Estimates, from a fitted model

# ML-estimated lattice thermal conductivity [W/(m K)]; ML-estimated room-temperature thermal conductivity [W/(m K)]
AlAuTe2 is 1.13 1.51
tetragonal InCu0.67Te2Ag0.33 (space group #122) is 2.06 1.80
Eu0.564Y0.376Fe4O12.07 is 3.36 3.68
Ga0.99Ir0.01As2 is 5.7 5.3
Ge2STe is 1.20 1.02
OOsSb2 is 4.50 6.9
SiTe3S is 1.37 0.99
As2K2P is 0.97 1.20
CeNi1.6778Pd0.0342As2 is 3.65 7.1
AgAl2Ca5Sn6 is 1.37 11.9
CaFe1.6Os0.4As2 (space group I4/mmm) is 3.59 2.48
BaZr3Bi4 is 2.50 5.4
Cd2N2Sm is 6.2 6.3
cubic Ca3.37Er0.63Bi3 (space group #220) is 1.28 0.99
Na2PtS3 is 2.15 1.88
Co2Ge3S3 is 14.0 11.2
YbMg2Se2 is 3.56 2.16
SrAs2 is 1.06 1.23
AlGaTe2 is 2.55 3.61
Pr0.2Zr1.8Sb is 3.54 5.8
rhombohedral CrSbTe3 (space group #148) is 1.21 1.06
K0.94Ag0.06FeP is 4.27 5.2
K2PdS15 is 1.42 1.35
MgTi(PdSb)2 is 3.20 2.82